Calculated results with some random noise added

Crystal & Symmetry & System & Method & Remark & Result \\
\hline
monoclinic HfO2 & P21/c & S on O's site next to a vacancy of Hf & approximate HSE06 & the host may rearrange around S_O–v_Hf(+4); S_O–v_Hf(0) can rearrange into a lower defect; S_O–v_Hf can rearrange into a lower defect & transition level above valence band (+4/0) 2.17 eV \\
GaN & - & complex formed by substitutional Al on the Ga site and substitutional Be on the Ga site & approximate HSE06 & - & transition level above valence band (0/-1) 0.03 eV \\
4H-SiC & P63mc & Si on C's site next to vanadium (V, which isn't a vacancy) on Si's site & approximate HSE06 & - & transition level above valence band (+1/0) 1 eV \\
AlN & - & complex formed by substitutional Hf on the Al site and a N-site vacancy & approximate HSE06 & - & transition level above valence band (+1/0) 3.4 eV \\
β-Si3N4 & - & complex formed by substitutional Mg on the Si site and substitutional O on the N site & approximate HSE06 & - & transition level above valence band (0/-1) 0.33 eV \\